Estimates for ideal, clean interfaces

surrogate r2SCAN+rVV10 predicts that Ti4O5 (100)/HfRu (100) has a work of separation of 3.55 J/m².
surrogate r2SCAN+rVV10 predicts that magnesium aluminate (111)/calcium orthostannate (010) has a work of separation of 2.88 J/m².
surrogate r2SCAN+rVV10 gives Pm-3m CuAu3(110) on P-421c Pd4Se(100) a work of separation of 3.11 J/m².
surrogate r2SCAN+rVV10 predicts that hafnium diboride (11-20)/Y2BiO2 (001) has a work of separation of 2.71 J/m².
surrogate r2SCAN+rVV10 gives zirconium disilicide (010)/lanthanum monotelluride (100) a work of separation of 1.95 J/m².
surrogate r2SCAN+rVV10 gives Sb2Te (0001)/aluminum carbide (0001) (remark: this method failed a lab check: work of separation) a work of separation of 0.42 J/m².
surrogate r2SCAN+rVV10 predicts that Zr(0001) on B-ended ZrB2(0001) (aluminium diboride structure) (remark: this method has passed no lab check, and failed one on pairs that react) has a work of separation of 7.97 J/m².
surrogate r2SCAN+rVV10 gives Ag2GeS3 (100)/gadolinium vanadate (100) a work of separation of 0.34 J/m².
surrogate r2SCAN+rVV10 predicts that the interface between barium (110) and ζ-Fe2N-type dimolybdenum carbide (110) (remark: this method has passed no lab check, and failed one on pairs that react) has a work of separation of 2.1 J/m².
surrogate r2SCAN+rVV10 gives Ti3AlN (100)/lanthanum hexaboride (111) a work of separation of 2.15 J/m².
surrogate r2SCAN+rVV10 predicts that Cmcm YGe3(010) on Pa-3 PtP2(100) (remark: this method failed a lab check: work of separation) has a work of separation of 2.9 J/m².
surrogate r2SCAN+rVV10 gives tantalum phosphide (103)/platinum (100) a work of separation of 4.19 J/m².
surrogate r2SCAN+rVV10 predicts that zirconium monotelluride (10-10)/Bi2In4S9 (001) (remark: this method failed a lab check: work of separation) has a work of separation of 0.5 J/m².
surrogate r2SCAN+rVV10 predicts that I4/mmm NbPd3(001) on Pm-3n Cr3Si(100) has a work of separation of 4.67 J/m².
surrogate r2SCAN+rVV10 predicts that tetragonal germanium dioxide (110)/hexagonal molybdenum disulfide (0001) has a work of separation of 0.37 J/m².
surrogate r2SCAN+rVV10 gives Pca21 ZrO2(100) on Pm-3m CsHgF3(100) a work of separation of 1.4 J/m².
surrogate r2SCAN+rVV10 predicts that LaZn5 (10-10)/magnesium (10-10) has a work of separation of 1.95 J/m².
surrogate r2SCAN+rVV10 predicts that InGaSb2 (100) [zincblende (110)]/indium nitride (11-20) has a work of separation of 1.34 J/m².
surrogate r2SCAN+rVV10 gives Pm-3m NdZn(110) on Fm-3m Cs2PbCl6(110) (remark: this method failed a lab check: work of separation) a work of separation of 1.89 J/m².
surrogate r2SCAN+rVV10 predicts that Pm-3m YMg(100) on P63/mmc Ru(10-11) has a work of separation of 3.61 J/m².
surrogate r2SCAN+rVV10 gives Ti2Se (100)/niobium phosphide (103) a work of separation of 3.63 J/m².
surrogate r2SCAN+rVV10 predicts that Im-3m Nb(100) on P6/mmm ScB2(0001) has a work of separation of 7.07 J/m².
surrogate r2SCAN+rVV10 gives hexagonal cadmium sulfide (10-10)/cesium dichloroiodide (01-12) a work of separation of 0.24 J/m².
surrogate r2SCAN+rVV10 predicts that MnIr (112)/potassium antimonide (0001) (remark: this method failed a lab check: work of separation) has a work of separation of 1.27 J/m².